According to ML-r2SCAN, B and Eu on each other's sites in Eu3B (Pnma) (charge: 0) has a ΔE for site exchange of a nearby atom pair of 3.48 eV.